Estimates, from a fitted model

For each compound: ML-estimated average atomic volume [Å^3]; ML-estimated thermal conductivity [W/(m K)]
GeH7C2P2I3 | 19.2 1.5
RuAsSe (P21/c) | 17.3 11
SnPb$_{2}$Eu | 29 15
Ga$_{4}$NiO$_{8}$Sr | 12.7 2.5
NdAsRh$_{3}$ | 16.7 12
H8C3SeNCl6 | 15.3 1.2
Pb$_{2}$Tm$_{2}$C$_{3}$O$_{11}$ | 12.6 1.3
Re$_{3}$Cs$_{2}$S$_{6}$ | 26 1.7
Ba0.11Eu0.89O | 17.5 1.8
CO$_{8}$Te$_{2}$ | 13.1 4.6
Er$_{2}$CuGe$_{3.92}$Te$_{0.08}$O$_{12}$ | 13.1 3.5
V$_{3}$In$_{2}$BO$_{12}$ (P6$_{3}$/m, hexagonal) | 13.7 3.7
AgYF$_{6}$ | 14.5 1.8
Nb5Ge7Pd9 | 15.4 5.3
MoBSi | 11.3 30
ErN2C1.95B0.05 (P4/mbm) | 14.4 4.5
Dy4NPt | 22 2.8
Mn$_{1.22}$Fe$_{1.78}$Si | 11.2 12
MgCs$_{2}$GeO$_{4}$ | 18.7 1.6
CoCl2O8 | 13.3 2.4
Hf$_{0.01}$Zr$_{0.99}$P$_{2}$O$_{6}$F$_{2}$ | 13.7 3.9
AlTi$_{2}$C$_{0.94}$O$_{0.06}$ | 13.8 38
TiSrScN$_{3}$O$_{12}$ | 12.6 1.7
Mo$_{3}$VK$_{3}$H$_{4}$S$_{15}$ | 22 1.2